Estimated by a model fitted to DFT

crystal	functional	remark	interfacial work of separation [J m-2]
IrO2 (101) on NbPd3 (001)	ML-estimated r²SCAN+rVV10	-	4.69
Ru (0001) on LiCoO2 (0001)	ML-estimated r²SCAN+rVV10	this method failed a lab check: work of separation	0.99
Fm-3m TiN(100) on Fdd2 Ba3P4(100)	ML-estimated r²SCAN+rVV10	this method failed a lab check: work of separation	0.73
ScNi2 (111) on CaCd2P2 (0001)	ML-estimated r²SCAN+rVV10	this method failed a lab check: work of separation	2.26
RuO2 (101) on Pd3Te2 (021)	ML-estimated r²SCAN+rVV10	-	1.22
AlGaN2 (010) [wurtzite (10-10)] on Li2PdO2 (011)	ML-estimated r²SCAN+rVV10	-	1.93
Ba4Ta2O9 (0001) on 4H SiC (0001)A	ML-estimated r²SCAN+rVV10	-	0.98
interface between Cu3Au (111) and B-type pentoxide-structured Nb2O5 (111)	ML-estimated r²SCAN+rVV10	this method failed a lab check: a work of adhesion's change between two substrates	0.89
Fm-3m PrN(100) on Fm-3m NaH(100)	ML-estimated r²SCAN+rVV10	-	0.42
Nb3Si2 (111) on Hf (10-11)	ML-estimated r²SCAN+rVV10	-	4.19
AlAs (111)B on Si (111)	ML-estimated r²SCAN+rVV10	-	2.13
Zr2InN (0001) on BaSnO3 (100)	ML-estimated r²SCAN+rVV10	this method failed a lab check: work of separation	4.24